Task: estimate the ML-DFT-r2SCAN result for the (0001) rhombohedral CdCe3Rh4 surface (space group R-3m).
Answer: WF 3.73 eV

Q: What does ML-r2SCAN+rVV10 give for the (112) surface of LaRuGa3 (space group I4mm)?
A: The WF is 3.95 eV.

Task: estimate the ML-DFT-r2SCAN result for the (112) tetragonal CoGa4Ti5 surface (space group P4/mmm).
Answer: WF 4.20 eV

Task: estimate the ML-DFT-r2SCAN result for the (041) orthorhombic Au2RuY5 surface (space group Pbam).
Answer: WF 3.24 eV